Estimates for ideal, clean interfaces

Crystal  Theory  Work of separation per unit area [J m⁻²]
RbHoSe$_{2}$(0001) (R$\bar{3}$m)/YSF(0001) (P6$_{3}$/mmc) stack  surrogate r²SCAN+rVV10  0.8
Ba$_{3}$As$_{14}$(010) (P2$_{1}$/c)/CdS(110) (F$\bar{4}$3m) stack  surrogate r²SCAN+rVV10  0.4